Rough figures, taken from calculations and perturbed at random.

According to approximate r2SCAN with HSE06 band edges, the p-type barrier height for K/Ge(110) equals about 0.3 eV.
What does approximate r2SCAN with hybrid band edges give for the hole barrier from Ge into Mg₀.₇Al₀.₃O₁.₁₅ of a Ge channel with an a-Mg₀.₇Al₀.₃O₁.₁₅ dielectric (remark: a learned potential made the glass; this method failed its lab check)? about 3.26 eV.
Property: p-type barrier height; system: the VP(101̄0) [P6₃/mmc]/Sr₂NBr(101̄1) [R3̄m] contact (remark: this method failed a lab check: a barrier's change between two metals on one substrate); approximate r2SCAN+rVV10 with HSE06 band edges value: about 0.7 eV.
What does approximate r2SCAN with HSE06 band edges give for the p-type barrier height of BaSi₆/SiGe(100)? -0.01 eV.
In approximate r2SCAN+rVV10 with HSE06 band edges, the p-type barrier height associated with the ZrRu(100) [Pm3̄m]/RuIn₃(100) [P4₂/mnm] contact (remark: this method failed a lab check: a barrier's change between two metals on one substrate) is 0.30 eV.
According to approximate r2SCAN with HSE06 band edges, the p-type barrier height for Ca₂In/4H-SiC(0001) (remark: this method failed its lab check) equals 1.7 eV.
The p-type barrier height obtained with approximate r2SCAN with HSE06 band edges for PdCu/O-terminated diamond(100) (remark: this method failed its lab check) is about 2.99 eV.
Approximate r2SCAN with HSE06 band edges | Ti/4H-SiC(0001) (remark: this method failed its lab check) | p-type barrier height | 1.63 eV
The approximate r2SCAN with HSE06 band edges result for the p-type barrier height of YGa₆/InAs(100) (remark: this method failed its lab check) is about 0.49 eV.
[approximate r2SCAN with HSE06 band edges] The p-type barrier height for a largely disordered Pb₃Al/a-ZrO₂ stack (remark: a learned potential made the glass; doubtful) is about 4.38 eV.
Entry for I4/mcm Fe2B(001) on R-3m BaSiF6(10-10) (remark: this method failed a lab check: a barrier's change between two metals on one substrate): approximate r2SCAN+rVV10 with HSE06 band edges p-type barrier height = about 6.56 eV.
The p-type barrier height obtained with approximate r2SCAN+rVV10 with HSE06 band edges for Ibam Ti6Ge5(010) on Ia-3 Gd2O3(110) (remark: this method failed a lab check: a barrier's change between two metals on one substrate; 4f levels left out) is about 3.78 eV.
We consider Ru₂Si/α-Ga₂O₃(112̄0) (remark: this method failed its lab check), for which the approximate r2SCAN with HSE06 band edges p-type barrier height is about 3.7 eV.
The p-type barrier height obtained with approximate r2SCAN with HSE06 band edges for Ho/BeTe(001) (remark: this method failed a lab check: a barrier's change between two contacts on one III–V crystal; this method failed a lab check: a barrier's change between two nitrides or other such compounds on Si or Ge; 4f levels left out) is about 1.47 eV.
If approximate r2SCAN+rVV10 with HSE06 band edges is used for the TiH₂(101) [I4/mmm]/LiCl(100) [Fm3̄m] contact (remark: this method failed a lab check: a barrier's change between two metals on one substrate), the resulting p-type barrier height is 4.09 eV.
The approximate r2SCAN+rVV10 with HSE06 band edges p-type barrier height for the NbN(100) [Fm3̄m]/AlGaAs₂(112) [P4̄m2] [zincblende (110)] contact (remark: this method failed a lab check: a barrier's change between two metals on one substrate) is 0.63 eV.
The approximate r2SCAN with HSE06 band edges data give the p-type barrier height for Pd₃P/4H-SiC(0001̄) (remark: this method failed its lab check) as about 2.6 eV.
In the case of V₅Si₃/AlN(101̄0) (remark: this method failed its lab check), the p-type barrier height from approximate r2SCAN with HSE06 band edges is about 3.02 eV.
